These calculated values have been blurred a little, so none is exact

| crystal | symmetry | case | theory | transition level (−/3−) above Ev [eV] |
|---|---|---|---|---|
| monoclinic zirconium dioxide | P21/c | Ge_Zr–Ga_Zr center | approximate HSE06 hybrid DFT | 3.99 |